ML-r2SCAN+rVV10 predicts that Ba3CaSnPb3I16 (P21) has an electron effective mass m* of 0.84 mₑ.
ML-r2SCAN meta-GGA gives α-Ga2O3(0001) covered by IrSi an interfacial energy per unit area (γ_int) of 0.73 J/m2.
ML-r2SCAN meta-GGA predicts that the (001) NbBi surface (Cmc21) has a γ_surf of 0.54 J/m2.
ML-HSE06 hybrid DFT predicts that C8H24Ge4MnN2S10 (I-4) has a predicted band gap of 3.50 eV.
ML-r2SCAN with HSE06's shift gives melt-quenched amorphous Sb16Al19Ta65 (remark: a learned potential made the glass; this method failed a lab check) a predicted Tauc-plot optical bandgap of 2.64 eV.
ML-r2SCAN+rVV10 gives Ca2SiAs3 (Cmce) a free-carrier plasma frequency of 3.28 eV.
ML-r2SCAN+rVV10 predicts that Na3Ac2BiS6 (C2/m) has a modulus of rigidity of 25.2 GPa.
an ML model of a dielectric-dependent hybrid + SOC predicts that KNbO3/CaZr0.25Ti0.75O3 on LaGaO3(001) (remark: this method failed a lab check) has a VBO (KNbO3 relative to CaZr0.25Ti0.75O3) of 0.12 eV.